Estimates from a network trained on simulations for known or invented materials (not simulated directly):

an ML model of a dielectric-dependent hybrid with spin–orbit coupling run on β-Al₀.₇₅In₀.₂₅GaO₃–β-In₂O₃ heterointerface, strained to β-Al₀.₅Ga₁.₅O₃ (2̄01) (remark: this method failed a lab check) finished: barrier height for holes going from the first layer to the second layer = -0.6 eV
an ML model of a dielectric-dependent hybrid with spin–orbit coupling run on SrSnO₃–PbHfO₃ heterointerface, strained to PbSnO₃ (001) (remark: this method failed a lab check) finished: barrier height for holes going from the first layer to the second layer = -1.4 eV
an ML model of a dielectric-dependent hybrid with spin–orbit coupling run on β-Al₀.₂₅In₀.₂₅Ga₁.₅O₃–β-Al₁.₂₅Ga₀.₇₅O₃ heterointerface, strained to β-Ga₂O₃ (2̄01) (remark: this method failed a lab check) finished: barrier height for holes going from the first layer to the second layer = 0.4 eV
an ML model of a dielectric-dependent hybrid with spin–orbit coupling run on KNb₀.₇₅Sb₀.₂₅O₃–PbHf₀.₇₅Sn₀.₂₅O₃ heterointerface, strained to BaTiO₃ (001) (remark: this method failed a lab check) finished: barrier height for holes going from the first layer to the second layer = -0.9 eV
an ML model of a dielectric-dependent hybrid with spin–orbit coupling run on β-Al₁.₅Ga₀.₅O₃–β-Al₀.₇₅Ga₁.₂₅O₃ heterointerface, strained to β-Al₀.₅Ga₁.₅O₃ (010) (remark: this method failed a lab check) finished: barrier height for holes going from the first layer to the second layer = -0.2 eV
an ML model of a dielectric-dependent hybrid with spin–orbit coupling run on LaLuO3/Ba0.5Sr0.5TiO3 on LaInO3(001) (remark: this method failed a lab check) finished: barrier height for holes going from the first layer to the second layer = -0.1 eV
an ML model of a dielectric-dependent hybrid with spin–orbit coupling run on YGa₀.₂₅Sc₀.₇₅O₃–Ba₀.₅Ca₀.₅SnO₃ heterointerface, strained to LaGa₀.₂₅Sc₀.₇₅O₃ (001) (remark: this method failed a lab check) finished: barrier height for holes going from the first layer to the second layer = 0.8 eV
an ML model of a dielectric-dependent hybrid with spin–orbit coupling run on KTaO₃–La₀.₅Y₀.₅Sc₀.₅Lu₀.₅O₃ heterointerface, strained to K₀.₅Na₀.₅TaO₃ (001) (remark: this method failed a lab check) finished: barrier height for holes going from the first layer to the second layer = -0.5 eV
an ML model of a dielectric-dependent hybrid with spin–orbit coupling run on Sr₀.₅Ca₀.₅TiO₃–Ba₀.₅Sr₀.₅Ti₀.₂₅Ge₀.₇₅O₃ heterointerface, strained to Ba₀.₅Sr₀.₅TiO₃ (001) (remark: this method failed a lab check) finished: barrier height for holes going from the first layer to the second layer = 0.0 eV
an ML model of a dielectric-dependent hybrid with spin–orbit coupling run on LaInO₃–KTaO₃ heterointerface, strained to BaSn₀.₅Ti₀.₅O₃ (001) (remark: this method failed a lab check) finished: barrier height for holes going from the first layer to the second layer = 0.1 eV
an ML model of a dielectric-dependent hybrid with spin–orbit coupling run on Ba0.5Sr0.5TiO3/Ba0.5Pb0.5HfO3 on SrSnO3(001) (remark: this method failed a lab check) finished: barrier height for holes going from the first layer to the second layer = -0.2 eV
an ML model of a dielectric-dependent hybrid with spin–orbit coupling run on SrTiO₃–CaHf₀.₂₅Sn₀.₇₅O₃ heterointerface, strained to SrTiO₃ (001) (remark: this method failed a lab check) finished: barrier height for holes going from the first layer to the second layer = 1.0 eV